Estimates, from a fitted model

ML-estimated enthalpy of formation from the elements [eV/atom]
SN2, 0.67
cubic CrInP2 (space group Fm-3m), -0.32
Ir3Tm, -0.61
Gd3S4, -2.3
NaMoO3, -2.1
orthorhombic V2Hg (space group Pnma), 0.07
CaCeO3, -3.6
Ca2NiMoO6 (space group I4/m), -2.5